Machine-learning estimates, not calculations

According to estimated r2SCAN+rVV10, P4/mmm FeNi(001) on P63/mmc BN(0001) (remark: this method failed a lab check: work of separation) has an ideal work of separation (W<sub>sep</sub>) of 0.92 J/m². At the estimated r2SCAN+rVV10 level, bcc Cr(100) on top of orthorhombic CuSe<sub>2</sub>(001) shows an ideal work of separation (W<sub>sep</sub>) of 3.1 J/m². At the estimated r2SCAN+rVV10 level, I4/mmm Pt2Si(112) on I-4 BAsO4(100) (remark: this method failed a lab check: work of separation) shows an ideal work of separation (W<sub>sep</sub>) of 0.45 J/m². At the estimated r2SCAN+rVV10 level, Im-3m Li(110) on P6/mmm YSi2(10-11) shows an ideal work of separation (W<sub>sep</sub>) of 1.51 J/m². According to estimated r2SCAN+rVV10, rhombohedral Ga<sub>2</sub>O<sub>3</sub>(0001) on top of rhombohedral Ge<sub>4</sub>As<sub>2</sub>Te<sub>7</sub>(0001) has an ideal work of separation (W<sub>sep</sub>) of 0.48 J/m². At the estimated r2SCAN+rVV10 level, orthorhombic TiGe<sub>2</sub>(111) on top of cotunnite-type BaH<sub>2</sub>(100) (remark: this method failed a lab check: work of separation) shows an ideal work of separation (W<sub>sep</sub>) of 1.04 J/m². According to estimated r2SCAN+rVV10, tetragonal Hf<sub>2</sub>Ge(211) on top of rhombohedral Ni<sub>3</sub>C(01-12) has an ideal work of separation (W<sub>sep</sub>) of 4.21 J/m². According to estimated r2SCAN+rVV10, tetragonal Ba<sub>3</sub>In<sub>2</sub>O<sub>6</sub>(001) on top of cubic VFeSb(110) has an ideal work of separation (W<sub>sep</sub>) of 1.15 J/m². According to estimated r2SCAN+rVV10, P42/mnm TiO2(110) on F-43m AlSb(100) has an ideal work of separation (W<sub>sep</sub>) of 1.14 J/m². According to estimated r2SCAN+rVV10, R-3m LiPb(10-11) on Pnnm OsSb2(101) (remark: this method failed a lab check: work of separation) has an ideal work of separation (W<sub>sep</sub>) of 1.56 J/m². At the estimated r2SCAN+rVV10 level, orthorhombic Ta<sub>5</sub>B<sub>6</sub>(010) on top of cubic YB<sub>6</sub>(110) shows an ideal work of separation (W<sub>sep</sub>) of 3.81 J/m². According to estimated r2SCAN+rVV10, I4/mmm NbPd3(112) on C2/m Sr2Ru3O10(100) has an ideal work of separation (W<sub>sep</sub>) of 2.85 J/m². According to estimated r2SCAN+rVV10, cubic V<sub>3</sub>Ge(110) on top of rhombohedral YOF(0001) (remark: this method failed a lab check: work of separation) has an ideal work of separation (W<sub>sep</sub>) of 0.98 J/m². According to estimated r2SCAN+rVV10, cubic ThN(100) on top of orthorhombic Pd<sub>3</sub>S(001) has an ideal work of separation (W<sub>sep</sub>) of 3.22 J/m². According to estimated r2SCAN+rVV10, orthorhombic Pd<sub>3</sub>Te<sub>2</sub>(010) on top of cubic YIr<sub>2</sub>(110) has an ideal work of separation (W<sub>sep</sub>) of 3.1 J/m². According to estimated r2SCAN+rVV10, tetragonal Pd<sub>4</sub>S(100) on top of hexagonal Hf(10-10) has an ideal work of separation (W<sub>sep</sub>) of 5.1 J/m². At the estimated r2SCAN+rVV10 level, B1 HoS(100) on top of hexagonal Mo<sub>2</sub>GaC(0001) shows an ideal work of separation (W<sub>sep</sub>) of 2.49 J/m². According to estimated r2SCAN+rVV10, tetragonal BaNb<sub>7</sub>O<sub>9</sub>(001) on top of orthorhombic SrN<sub>6</sub>(011) (remark: this method failed a lab check: work of separation) has an ideal work of separation (W<sub>sep</sub>) of 0.82 J/m². At the estimated r2SCAN+rVV10 level, Pm-3m TiIr3(110) on Cmcm NiB(010) shows an ideal work of separation (W<sub>sep</sub>) of 4.05 J/m². At the estimated r2SCAN+rVV10 level, I4/mmm Y2BiO2(001) on Fd-3m ZnGa2O4(100) (remark: this method failed a lab check: work of separation) shows an ideal work of separation (W<sub>sep</sub>) of 3.43 J/m². At the estimated r2SCAN+rVV10 level, orthorhombic SrGd<sub>2</sub>O<sub>4</sub>(001) on top of cubic Y<sub>2</sub>Ti<sub>2</sub>O<sub>7</sub>(110) shows an ideal work of separation (W<sub>sep</sub>) of 1.41 J/m². According to estimated r2SCAN+rVV10, Im-3m Cs(110) on Fm-3m NiO(100) (remark: this method failed a lab check: work of separation) has an ideal work of separation (W<sub>sep</sub>) of 0.3 J/m². At the estimated r2SCAN+rVV10 level, orthorhombic IrGe(011) on top of hexagonal NiAs(10-10) shows an ideal work of separation (W<sub>sep</sub>) of 1.74 J/m². According to estimated r2SCAN+rVV10, orthorhombic NiGe(001) grown on rhombohedral BaSnF₆(11-20) (remark: this method failed a lab check: work of separation) has an ideal work of separation (W<sub>sep</sub>) of 0.38 J/m². According to estimated r2SCAN+rVV10, hexagonal GaS(0001) on top of hexagonal PbI<sub>2</sub>(0001) [4H polytype] has an ideal work of separation (W<sub>sep</sub>) of 0.17 J/m². According to estimated r2SCAN+rVV10, cubic SrO(100) on top of high-temperature hexagonal BaAl<sub>2</sub>O<sub>4</sub>(0001) has an ideal work of separation (W<sub>sep</sub>) of 1.56 J/m². At the estimated r2SCAN+rVV10 level, MAX-phase Zr<sub>2</sub>InN(0001) on top of orthorhombic SrGa<sub>2</sub>Te<sub>4</sub>(110) (remark: this method failed a lab check: work of separation) shows an ideal work of separation (W<sub>sep</sub>) of 2.47 J/m². At the estimated r2SCAN+rVV10 level, F-43m BAs(110) on Immm Sr2PdO3(001) shows an ideal work of separation (W<sub>sep</sub>) of 0.5 J/m². According to estimated r2SCAN+rVV10, Na(110) on BeAl2O4(101) (olivine structure) (remark: this method failed a lab check: a work of adhesion's change between two substrates) has a separation work of 0.92 J/m². At the estimated r2SCAN+rVV10 level, trigonal Ta<sub>2</sub>C(0001) on top of tetragonal TaRu(110) shows an ideal work of separation (W<sub>sep</sub>) of 5.63 J/m². According to estimated r2SCAN+rVV10, cubic ThN(100) on top of hexagonal ZrNi<sub>3</sub>(0001) has an ideal work of separation (W<sub>sep</sub>) of 2.61 J/m². According to estimated r2SCAN+rVV10, body-centered cubic V(110) on top of fluorite-type PtIn<sub>2</sub>(110) has an ideal work of separation (W<sub>sep</sub>) of 3.18 J/m².